Estimates, from a fitted model

compound | ML-estimated hardness [GPa]
GdTiCr2Sn3 intermetallic: 4.17
tin sulfide (Sn3S) (Cmcm, no. 63): 0.90
aluminum nickel carbide (AlNi2C): 5.4
zirconium osmium boride (Zr0.66Os0.34B2): 22.5
Zr0.4Cd0.6O2: 6.4
Al3Tl4Pb intermetallic (I4/mcm, no. 140): 0.83
ScRh3B0.56N0.44: 8.1
Nb0.77Mn2.23 intermetallic: 7.8
Ta0.95Re0.05 intermetallic: 2.56
Mn1.29Co0.86Ir5B2: 8.5
SiMo5P2: 13.0
iron rhodium boride (Fe0.3Rh0.7B): 13.1
Ti1.2Al0.8 intermetallic: 6.7
iron boride (Fe2B3): 16.2
Ni5Ga intermetallic (Cmmm, no. 65): 3.15
CdAg2GeSe3S: 1.69